These calculated values have been blurred a little, so none is exact

approximate DFT-r2SCAN run on aluminium oxide (R3̄c), Al-vacancy-assisted migration of Al-site Mg, corundum, -4 charge state (remark: 1 of the search's elastic bands or relaxations gave no result, which could hide a lower path; The guest and the vacancy have formal charges of one sign, so they may repel, and be kept together only by the definition) finished: ΔEm for migration in the (0 0 1) plane = 2.77 eV
approximate DFT-HSE06 run on monoclinic HfO2 (P21/c), In on Hf's site next to Si on Hf's site (remark: the host may rearrange around In_Hf–Si_Hf(+1); the host may rearrange around In_Hf–Si_Hf(+2)) finished: (+/2+) charge transition level above the VBM = 0.28 eV